Provenance: each value below was estimated by a machine-learned model emulating the named method, and none was calculated or measured. Some random noise has been added.

The value we adopt for the surrogate r²SCAN relaxed separation work of NaCl (001) (rock salt structure) covered first with 0.45 ML of Cl and then with Ta (110) (remark: not checked against measurements) is 0.0 J m⁻².
The work of separation for the Ag (111)/Ni2Si (210) (Co2Si structure) junction incorporating 8.1e14 F atoms per square centimetre (remark: this method has passed no lab check, and failed one on pairs that react), according to surrogate r2SCAN+rVV10, is about 0.8 J m⁻².
We report the surrogate r2SCAN+rVV10 relaxed work of separation (impurity left on the energetically preferred surface) for an interface holding O at an areal density of 2.5 nm^-2 between Os (0001) and NiGe (111) (MnP structure) (remark: this method has passed no lab check, and failed one on pairs that react) as about 3.0 J m⁻².
As for a layer of Au (111) on a substrate of VC (001) (rock salt structure) with 8.2 O atoms per square nanometre sandwiched between them (remark: not checked against measurements), the work of separation after relaxation with surrogate r²SCAN comes out at about 0.05 J m⁻².
Property: work of separation (relaxed separated slabs minus the joined interface, per unit area, with the impurity on its preferred side); system: the W (110)/SiO2 (0001) (quartz structure) interface after the addition of 2.4 Cr atoms per square nanometre (remark: not checked against measurements); surrogate r²SCAN value: about 0.37 J m⁻².
The relaxed work of adhesion that surrogate r²SCAN assigns to an interface holding N at a dose of 1.3e15 cm^-2 between Co (0001) and MoSi2 (001) (molybdenum disilicide structure) (remark: not checked against measurements) is about 2.3 J m⁻².
Based on surrogate r²SCAN, the film-substrate work of separation (including relaxation, with the impurity remaining on the surface where it is more stable) for a layer of Zn (0001) on a substrate of Ta2C (01-12) (anti-CdI2 structure) with F at 12.1 atoms per nm² sandwiched between them (remark: not checked against measurements) is estimated at 0.3 J m⁻².
At the surrogate r²SCAN level, the relaxed adhesion energy (work per area to split the interface, minimized over which surface keeps the impurity) for an overlayer of In (101) on La2SiO5 (-101) (X1 oxyorthosilicate structure) with a sheet density of 9.0e14 O atoms per cm² at the buried interface (remark: not checked against measurements) is 0.86 J m⁻².
Surrogate r²SCAN | the In (101)/HfN (001) (rock salt structure) interface with 14.3 S atoms per square nanometre (remark: not checked against measurements) | work of adhesion (energy per area to part the interface into relaxed surfaces, leaving the impurity where the energy is lower) | 0.5 J m⁻²
For CuZn (110) on Ni2B (101) (CuAl2 structure) with 8.4 S atoms per square nanometre between them (remark: not checked against measurements), the surrogate r²SCAN interfacial work of separation (both surfaces relaxed, impurity retained by the one that binds it more strongly) is about 1.0 J m⁻².
